Approximate values: calculated results with some random noise added.

The approximate HSE functional places the binding energy for C_O⁻² + W_Hf⁻¹ + e⁻ -> (C_O–W_Hf)⁻⁴ (positive = bound) for W_Hf–C_O in monoclinic HfO₂ (remark: some electrons of C_O–W_Hf(-4) may be the host's own; C_O–W_Hf can rearrange into a lower defect) at about -0.12 eV.
This section concerns Li_Al–Li_Al in AlN (remark: the host may rearrange around Li_Al–Li_Al(0); Li_Al–Li_Al can rearrange into a lower defect), whose binding energy for Li_Al⁰ + Li_Al⁰ -> (Li_Al–Li_Al)⁰ (positive = bound) in approximate r²SCAN is about 0.0 eV.
If approximate HSE is used for Al on Si's site next to Sn on Si's site in α-quartz SiO2 (P3221), the resulting binding energy for Al_Si⁻¹ + Sn_Si⁰ -> (Al_Si–Sn_Si)⁻¹ (positive = bound) is about -0.6 eV.
For a system consisting of Zr_In–F_O in bixbyite In₂O₃, the approximate r²SCAN binding energy for F_O⁺¹ + Zr_In⁺¹ -> (F_O–Zr_In)⁺² (positive = bound) is about -0.01 eV.
The entry for Zn_Sn–F_O in rutile SnO₂ records the approximate HSE binding energy for Fermi level at the conduction band minimum (positive = bound) as 1.81 eV.
[approximate HSE] The binding energy for Fermi level in the middle of the gap (positive = bound) for Mg_In–Be_In in InP is about -0.2 eV.
Based on approximate PBE0, the binding energy for Ti_Mg⁺¹ + Hᵢ⁺¹ -> (Ti_Mg–Hᵢ)⁺² (positive = bound) for Ti on Mg's site next to interstitial H in MgO (Fm-3m) is estimated at about 0.33 eV.
For the binding energy for B_C⁻¹ + V_C⁺² -> (B_C–V_C)⁺¹ (positive = bound) for V_C–B_C in zinc-blende SiC, the approximate HSE value is 0.81 eV.
Note on N_O–Ca_Ga in monoclinic Ga₂O₃: binding energy for Ca_Ga⁻¹ + N_O⁻¹ -> (Ca_Ga–N_O)⁻² (positive = bound) with approximate r²SCAN is -0.98 eV.
The value we adopt for the approximate PBE0 binding energy for Sn_Hf⁰ + Nᵢ⁻³ -> (Sn_Hf–Nᵢ)⁻³ (positive = bound) of Nᵢ–Sn_Hf in monoclinic HfO₂ (remark: N_i(-3) can rearrange into a lower defect; the host may rearrange around N_i(-3); N_i can rearrange into a lower defect) is -0.2 eV.
What does approximate PBE0 give for the binding energy for Ta_Hf⁻³ + V_O⁻² -> (Ta_Hf–V_O)⁻⁵ (positive = bound) of Ta on Hf's site next to a vacancy of O in HfZrO4 (Pc, an ordered alloy) (remark: some electrons of Ta_Hf–v_O(-5) may be the host's own; Ta_Hf–v_O(-5) may not be converged; some electrons of Ta_Hf(-3) may be the host's own)? 0.79 eV.
The entry for S_As–Mg_Ga in GaAs records the approximate r²SCAN binding energy for Mg_Ga⁻¹ + S_As⁺¹ -> (Mg_Ga–S_As)⁰ (positive = bound) as 1.26 eV.
For Ta_Hf–La_Zr in HfZrO₄ (Pc, monoclinic, ordered alloy phase) (remark: the host may rearrange around La_Zr–Ta_Hf(+2); the host may rearrange around La_Zr(+1)), the approximate r²SCAN binding energy for La_Zr⁺¹ + Ta_Hf⁺¹ -> (La_Zr–Ta_Hf)⁺² (positive = bound) is about 0.09 eV.
Modelling V_O–La_Al in alpha-Al₂O₃ (R3̄c, rhombohedral) with approximate HSE, one finds that the binding energy for La_Al⁰ + V_O⁻² -> (La_Al–V_O)⁻² (positive = bound) is about 2.32 eV.
The approximate HSE data give the binding energy for Ti_Hf⁻¹ + V_Hf⁻⁴ -> (Ti_Hf–V_Hf)⁻⁵ (positive = bound) for Ti on Hf's site next to a vacancy of Hf in HfSiO4 (I41/amd) (remark: Ti_Hf–v_Hf(-5) may not be converged; v_Hf(-4) may not be converged) as -1.20 eV.
